Estimates, from a fitted model

Summary
InTlI4O12
ML-estimated low-frequency dielectric constant: 12.1
Summary
Mg16Cr2Se7S12
ML-estimated optical dielectric constant: 3.37
Summary
Sc3CN
ML-estimated bulk modulus B: 130 GPa
Summary
YB2Pt2N
ML-estimated bulk modulus B: 230 GPa